Estimates for ideal, clean interfaces

1. tetragonal AgLaOS(102) deposited on cubic gallium arsenide (100): estimated r²SCAN+rVV10 work of separation 1.14 J/m²
2. cubic YMg(110) deposited on hexagonal dysprosium(10-10): estimated r²SCAN+rVV10 work of separation 1.99 J/m²
3. cubic SrTl(110) deposited on ilmenite-type calcium stannate (10-14): estimated r²SCAN+rVV10 (remark: this method failed a lab check: work of separation) work of separation 1.34 J/m²
4. Cmcm TiSi2(010) on C2/c Ta6S(10-1): estimated r²SCAN+rVV10 work of separation 3.79 J/m²
5. I4/mcm V5Si3(100) on P213 CoSi(110): estimated r²SCAN+rVV10 work of separation 4.12 J/m²
6. hexagonal ruthenium(0001) deposited on tetragonal Hf<sub>3</sub>Te<sub>2</sub>(001): estimated r²SCAN+rVV10 work of separation 1.53 J/m²
7. cubic vanadium dihydride (111) deposited on cubic SnF<sub>3</sub>(111): estimated r²SCAN+rVV10 (remark: this method failed a lab check: work of separation) work of separation 1.08 J/m²
8. hexagonal LaZn<sub>5</sub>(0001) deposited on hexagonal lithium peroxide (0001): estimated r²SCAN+rVV10 (remark: this method failed a lab check: work of separation) work of separation 1.6 J/m²
9. fcc palladium(100) deposited on orthorhombic lanthanum scandate (100): estimated r²SCAN+rVV10 (remark: this method failed a lab check: work of separation) work of separation 1.56 J/m²
10. B2 HoMg(100) deposited on cubic iridium(111): estimated r²SCAN+rVV10 work of separation 4.36 J/m²
11. cubic yttrium dodecaboride (110) deposited on orthorhombic zinc silicon nitride (010): estimated r²SCAN+rVV10 (remark: this method failed a lab check: work of separation) work of separation 3.31 J/m²
12. monoclinic zinc metasilicate (100) deposited on M-LiTa<sub>3</sub>O<sub>8</sub>(010): estimated r²SCAN+rVV10 work of separation 1.43 J/m²
13. cubic potassium hexachlorostannate (100) deposited on cubic yttrium dititanate (100): estimated r²SCAN+rVV10 work of separation 0.88 J/m²
14. tetragonal Nb<sub>5</sub>Se<sub>4</sub>(110) deposited on orthorhombic chrome carbide (101): estimated r²SCAN+rVV10 work of separation 2.16 J/m²
15. Fm-3m LuS(100) on Fm-3m Ag(111): estimated r²SCAN+rVV10 work of separation 1.51 J/m²
16. Fm-3m Rh(111) on I4/mmm Na4OI2(001): estimated r²SCAN+rVV10 (remark: this method failed a lab check: work of separation) work of separation 0.71 J/m²
17. monoclinic niobium pentoxide (100) deposited on rhombohedral aluminum carbide (0001): estimated r²SCAN+rVV10 work of separation 1.3 J/m²
18. hcp lutetium(0001) deposited on cubic MgPd(111): estimated r²SCAN+rVV10 work of separation 3.44 J/m²
19. cubic scandium trialuminide (110) deposited on tetragonal InGaAs<sub>2</sub>(001) [zincblende (100)]: estimated r²SCAN+rVV10 (remark: this method failed a lab check: work of separation) work of separation 1.72 J/m²
20. bcc potassium(111) deposited on hexagonal strontium(0001): estimated r²SCAN+rVV10 work of separation 0.43 J/m²
21. Fe(110) on TaN-ended Ta2N(10−11) (ε-Fe2N structure): estimated r²SCAN+rVV10 (remark: this method has passed no lab check, and failed one on pairs that react) work of separation 3.34 J/m²
22. L12 NbRh<sub>3</sub>(100) deposited on tetragonal Zr<sub>3</sub>Te(100): estimated r²SCAN+rVV10 work of separation 4.03 J/m²
23. Tl(0001) on IrO2(110) (rutile structure): estimated r²SCAN+rVV10 (remark: this method has passed no lab check, and failed one on pairs that react) work of separation 1.71 J/m²
24. fcc platinum(100) deposited on orthorhombic Y<sub>4</sub>C<sub>5</sub>(010): estimated r²SCAN+rVV10 work of separation 4.3 J/m²
25. post-perovskite CaPtO<sub>3</sub>(110) deposited on orthorhombic silver selenate (011): estimated r²SCAN+rVV10 work of separation 1.14 J/m²
26. Fm-3m Pb(100) on P-43m Cu3TaSe4(100): estimated r²SCAN+rVV10 (remark: this method failed a lab check: work of separation) work of separation 0.74 J/m²
27. cubic zirconium carbide (100) deposited on orthorhombic gold(III) oxide (100): estimated r²SCAN+rVV10 (remark: this method failed a lab check: work of separation) work of separation 3.06 J/m²
28. rhombohedral bismuth(01-12) deposited on hexagonal vanadium diboride (10-12): estimated r²SCAN+rVV10 work of separation 2.26 J/m²
29. cubic FeNi<sub>3</sub>(100) deposited on orthorhombic calcium sulfate (010): estimated r²SCAN+rVV10 (remark: this method failed a lab check: work of separation) work of separation 0.61 J/m²
30. cubic iron(II,III) oxide (111) deposited on hexagonal tungsten carbide (11-20): estimated r²SCAN+rVV10 work of separation 3.58 J/m²
31. orthorhombic copper antimony disulfide (001) deposited on cubic lanthanum nitride (100): estimated r²SCAN+rVV10 work of separation 1.14 J/m²
32. bcc molybdenum(111) deposited on tetragonal copper gallium sulfide (110): estimated r²SCAN+rVV10 (remark: this method failed a lab check: work of separation) work of separation 2.57 J/m²